Machine-learning estimates, not calculations

With ML-predicted r2SCAN+rVV10, we obtain for the MgB₂(0001)/SrRuO₃(100) interface a work of separation of 3.19 J/m². Calculations on the NbIr(101)/La₂O₂S(011̄1) interface with ML-predicted r2SCAN+rVV10 (remark: this method failed a lab check: work of separation) yield a work of separation of 1.53 J/m². Calculations on the GaSb(111)A/AlSb(111)A interface with ML-predicted r2SCAN+rVV10 yield a work of separation of 1.67 J/m². Calculations on Rh(001)/Si-terminated caesium chloride-type RuSi(111) with ML-predicted r2SCAN+rVV10 (remark: this method has passed no lab check, and failed one on pairs that react) yield a work of separation of 4.88 J/m². Calculations on the RuAl₂(001)/ZnSe(111)A interface with ML-predicted r2SCAN+rVV10 yield a work of separation of 1.16 J/m². With ML-predicted r2SCAN+rVV10, we obtain for Ti(0001)/SiC(112̄0) (4H type) (remark: this method failed its lab check) a work of separation of 4.44 J/m². With ML-predicted r2SCAN+rVV10, we obtain for the K₂PtS₂(001)/YVO₄(100) interface a work of separation of 0.35 J/m². With ML-predicted r2SCAN+rVV10, we obtain for the NbRu(101)/TiB₂(0001) interface a work of separation of 5.85 J/m². Calculations on the Pd(110)/MnAl(001) interface with ML-predicted r2SCAN+rVV10 yield a work of separation of 4.79 J/m². With ML-predicted r2SCAN+rVV10, we obtain for the NiAs(101̄0)/InP(110) interface (remark: this method failed a lab check: work of separation) a work of separation of 0.95 J/m². With ML-predicted r2SCAN+rVV10, we obtain for Tl(0001) on CoSi2(111) (fluorite structure) (remark: this method has passed no lab check, and failed one on pairs that react) a work of separation of 1.5 J/m². Calculations on the TaNi₃(010)/InAs(100) interface with ML-predicted r2SCAN+rVV10 (remark: this method failed a lab check: work of separation) yield a work of separation of 3.5 J/m². With ML-predicted r2SCAN+rVV10, we obtain for Fm-3m InTe(111) on R-3m NaRhO2(10-14) (remark: this method failed a lab check: work of separation) a work of separation of 0.92 J/m². With ML-predicted r2SCAN+rVV10, we obtain for Pnnm FeP2(101) on F-43m GaP(110) a work of separation of 1.48 J/m². With ML-predicted r2SCAN+rVV10, we obtain for the Cu₃TaSe₄(100)/PtS(101) interface a work of separation of 0.57 J/m². Calculations on the hexagonal GaN(0001)A/ZnO(0001)A interface with ML-predicted r2SCAN+rVV10 yield a work of separation of 2.43 J/m². With ML-predicted r2SCAN+rVV10, we obtain for the Ti₃Al(0001)/BaPdS₂(110) interface (remark: this method failed a lab check: work of separation) a work of separation of 2.14 J/m². Calculations on the A15 W(110)/ScNi₂(110) interface with ML-predicted r2SCAN+rVV10 yield a work of separation of 6.02 J/m². Calculations on P6/mmm VB2(10-11) on R-3m PtTe(0001) with ML-predicted r2SCAN+rVV10 yield a work of separation of 0.97 J/m². Calculations on the Sc₅Si₃(0001)/Ge₂As₂Te₅(0001) interface with ML-predicted r2SCAN+rVV10 (remark: this method failed a lab check: work of separation) yield a work of separation of 2.44 J/m². With ML-predicted r2SCAN+rVV10, we obtain for P-31m BaSb2O6(11-20) on P212121 BaSiO3(001) a work of separation of 0.78 J/m². Calculations on Cmcm NiB(111) on Fd-3m C(100) with ML-predicted r2SCAN+rVV10 (remark: this method failed a lab check: work of separation) yield a work of separation of 3.18 J/m². With ML-predicted r2SCAN+rVV10, we obtain for the LaTe(100)/KCl(100) interface (remark: this method failed a lab check: work of separation) a work of separation of 0.49 J/m². Calculations on the MnPd(001)/Mo(100) interface with ML-predicted r2SCAN+rVV10 yield a work of separation of 4.43 J/m². Calculations on the Bi₄Se₃(0001)/cubic ZnS(111)B interface with ML-predicted r2SCAN+rVV10 (remark: this method failed a lab check: work of separation) yield a work of separation of 0.47 J/m². Calculations on P63/mmc Ti2InN(10-10) on P42/mnm RuO2(100) with ML-predicted r2SCAN+rVV10 yield a work of separation of 2.71 J/m². Calculations on Fm-3m LaBi(100) on Pnma ZrPtGe(001) with ML-predicted r2SCAN+rVV10 yield a work of separation of 1.78 J/m². Calculations on the PtSi(011)/Sr₄As₂O(110) interface with ML-predicted r2SCAN+rVV10 (remark: this method failed a lab check: work of separation) yield a work of separation of 1.22 J/m². With ML-predicted r2SCAN+rVV10, we obtain for the NbAs₂(201̄)/Hf₂N₂S(011̄1) interface (remark: this method failed a lab check: work of separation) a work of separation of 1.78 J/m². Calculations on the AuSn(0001)/KCuO₂(010) interface with ML-predicted r2SCAN+rVV10 (remark: this method failed a lab check: work of separation) yield a work of separation of 0.35 J/m². With ML-predicted r2SCAN+rVV10, we obtain for Fm-3m Ir(111) on I-42d CuInSe2(110) (remark: this method failed a lab check: work of separation) a work of separation of 1.95 J/m². With ML-predicted r2SCAN+rVV10, we obtain for the TiGa₃(101)/Zr₅Al₃C(101̄0) interface a work of separation of 3.13 J/m².